As1 Cu2 K1 Se4 (I-42m, no. 121) | ML-r²SCAN | high-frequency dielectric constant ε∞ (r2SCAN) 10
Co15 I12 La1 Si2 Y2 (P63mc, no. 186) | ML-r²SCAN | predicted band gap 0.0 eV